1. Ba8Sr7Rh(O2)16 in P1: ML-DFT (r2SCAN) elastic tensor component C44 27.9 GPa
2. HfNi5Sb in P4/mmm: ML-DFT (r2SCAN) elastic tensor component C44 68.6 GPa
3. Tb6Y6Ni3Os2 in Pmm2: ML-DFT (r2SCAN) elastic tensor component C44 23.1 GPa
4. BaPd2In3 in P4/mmm: ML-DFT (r2SCAN) elastic tensor component C44 26.4 GPa
5. ZrRh2Cu in P4/mmm: ML-DFT (r2SCAN) elastic tensor component C44 107.9 GPa
6. CuAl2(SeO3)4 in P2_1/c: ML-r2SCAN+rVV10 elastic tensor component C44 39.0 GPa
7. Sr2B2N5 in Pmm2: ML-DFT (r2SCAN) elastic tensor component C44 27.1 GPa
8. Y4Pd2Ga5 in P2/m: ML-DFT (r2SCAN) elastic tensor component C44 41.9 GPa
9. BaV2Se4 in C2/m: ML-DFT (r2SCAN) elastic tensor component C44 21.4 GPa
10. FeCoAl3 in Cmmm: ML-DFT (r2SCAN) elastic tensor component C44 102.8 GPa
11. Fe7CoB6Sb3Ir17 in R3m: ML-DFT (r2SCAN) elastic tensor component C44 88.5 GPa
12. ReAl12 in Im-3: ML-DFT (r2SCAN) elastic tensor component C44 76.8 GPa
13. Ir4PtSn3 in Pmmm: ML-DFT (r2SCAN) elastic tensor component C44 78.0 GPa
14. Zr4MnZn3 in P4/mmm: ML-DFT (r2SCAN) elastic tensor component C44 65.9 GPa
15. Ti4RhPd3 in Pm: ML-DFT (r2SCAN) elastic tensor component C44 52.5 GPa
16. Rh4SGe in R-3m: ML-DFT (r2SCAN) elastic tensor component C44 54.1 GPa